Surrogate-model predictions

Task: estimate the estimated DFT-HSE06 result for the chlorine-nitrogen pair (Cl_C–N_i) in 4H-silicon carbide [P63mc, no. 186].
Answer: binding energy of the complex ((Cl_C–N_i)[+] formed from Cl_C[2+] + N_i[-], positive means attraction) 2.05 eV

Q: What does surrogate DFT-HSE06 give for interstitial F next to interstitial Li in monoclinic HfO2 [P21/c]?
A: The binding energy of the complex ((F_i–Li_i)[0] formed from F_i[-] + Li_i[+], positive means attraction) is 0.67 eV.

Q: What does ML-estimated DFT-HSE06 give for the nickel-hydrogen pair (Ni_Al–H_i) in theta-alumina?
A: The binding energy of the complex (Fermi level at the valence band maximum, positive means attraction) is -0.55 eV.

Task: estimate the ML-DFT-HSE06 result for the niobium-scandium pair (Nb_Ga–Sc_Ga) in wurtzite gallium nitride (remark: shallow levels aren't counted).
Answer: (2+/+) charge transition level above the VBM 2.07 eV